Zn3BePoTe3 [R3m, no. 160], (0001)-oriented surface, from the bulk band edges
functional: ML-HSE06
ionization potential: 5.24 eV

BeSb2 [P4_2/ncm, no. 138], (102)-oriented surface, from the bulk band edges
functional: ML-HSE06
ionization potential: 4.83 eV

C12Br8Ag2FeN8 [C2/c, no. 15], (001)-oriented surface, from the bulk band edges
functional: ML-r2SCAN+rVV10
ionization potential: 5.58 eV

Na2W2O7 [Pnma, no. 62], (102)-oriented surface, from the bulk band edges
functional: ML-r2SCAN
ionization potential: 7.32 eV

Sr2CaWO6 [I4/m], (110) surface, from the bulk band edges
functional: ML-HSE06
ionization potential: 5.76 eV

ScSbS4 [P-1], (001) surface, from the bulk band edges
functional: ML-HSE06
ionization potential: 6.89 eV

MgCr2O4 [Pbcm, no. 57], (110)-oriented surface, from the bulk band edges
functional: ML-HSE06
ionization potential: 6.52 eV

Ca2ZnO3 [C2/c, no. 15], (010)-oriented surface, from the bulk band edges
functional: ML-HSE06
ionization potential: 4.71 eV

NaCaPaS4 [Imma, no. 74], (101)-oriented surface, from the bulk band edges
functional: ML-HSE06
ionization potential: 5.45 eV

Hg3Se2S [C2, no. 5], (100)-oriented surface, from the bulk band edges
functional: ML-HSE06
ionization potential: 6.05 eV

K2PO3F [P-1], (001) surface, from the bulk band edges
functional: ML-r2SCAN
ionization potential: 5.76 eV

AgCoInTe3 [Cm, no. 8], (010)-oriented surface, from the bulk band edges
functional: ML-r2SCAN+rVV10
ionization potential: 5.01 eV

Gd3BiO3 [C2/m, no. 12], (100)-oriented surface, from the bulk band edges
functional: ML-HSE06
ionization potential: 2.41 eV

La3(BO3)S3 [P-1, no. 2], (100)-oriented surface, from the bulk band edges
functional: ML-HSE06
ionization potential: 5.45 eV

KSm3F10 [Fm-3m, no. 225], (100)-oriented surface, from the bulk band edges
functional: ML-r2SCAN
remark: 4f levels left out
ionization potential: 8.02 eV

Tl2PO3F [C2/c, no. 15], (001)-oriented surface, from the bulk band edges
functional: ML-HSE06
ionization potential: 6.36 eV